| formula | space group | case | functional | remark | result |
|---|---|---|---|---|---|
| lanthanum aluminum hafnium oxynitride glass (Al/(La+Al+Hf) = 0.29, Hf/(La+Al+Hf) = 0.21, N/(N+O) = 0.21) | - | - | ML-r2SCAN+rVV10 | a learned potential made the glass | mass per unit volume 6.3 g cm⁻³ |
| LiFe₃OsO₆ | R3̄c | (112̄0) facet, from the bulk band edges | ML-DFT (r2SCAN) | - | IP 4.4 eV |
| As₀.₃₁Sb₀.₂₃Se₀.₄₆ glass | - | - | ML-r2SCAN with HSE06's shift | a learned potential made the glass; this method failed a lab check | estimated Eg (Tauc) 1.2 eV |
| NaFe(PtO3)(SeO3) | R3 | (10-17) surface | ML-r2SCAN+U+rVV10 | - | γ_surf 1.0 J m-2 |
| amorphous Al88W8H4 at 2.383 g/cm³ | - | - | ML-r2SCAN+rVV10 | a learned potential made the glass | E-modulus 116 GPa |
| Ca₂Mn₂Sb₄O₁₁(OH)₄·2H₂O | C2 | - | ML-hybrid DFT (HSE06) | - | ε∞ 3.4 |
| Lu deposited on 4H-SiC (0001) | - | - | ML-DFT (r2SCAN) | - | specific interfacial energy 0.4 J m-2 |
| crystalline Au3ScC4 on amorphous Al2O3 with 7 O/nm² between them | - | - | ML-DFT (r2SCAN) | a learned potential made the glass; this method failed a lab check | gate electrode EWF 4.9 eV |
| GaAs–Mg₀.₇Sc₀.₃O₁.₁₅ interface | - | - | ML-r2SCAN with hybrid band edges | a learned potential made the glass; this method failed a lab check | electron injection barrier 1.8 eV |
| amorphous La1O1.29N0.14 on 4H-SiC | - | - | ML-r2SCAN with hybrid band edges | a learned potential made the glass; this method failed a lab check | electron injection barrier -0.1 eV |
| Sn (100)/Na₂O (111) interface | - | - | ML-r2SCAN+rVV10 with HSE06 band edges | - | n-type Schottky barrier height 2.1 eV |
| CaFe2O4-type SrIn₂O₄ (001)/cubic RuSi (110) | - | - | ML-r2SCAN+rVV10 | this method failed a lab check | work per unit area to separate the interface into two free surfaces 2.1 J m-2 |
| La₄CoAl | P2₁/m | - | ML-DFT (r2SCAN) | - | plasma energy ħω_p 2.2 eV |
| Tm4MgTc | C2/c | - | ML-DFT (r2SCAN) | - | formation energy -0.1 eV atom⁻¹ |
| Y₁₂Ni₃Te₃Cl₂O₂₆ | P1̄ | - | ML-r2SCAN+U | - | mh* 7 m_e |
| Ca₂CoAlO₅ | P6̄2m | - | ML-hybrid DFT (HSE06) | - | estimated Eg 2.9 eV |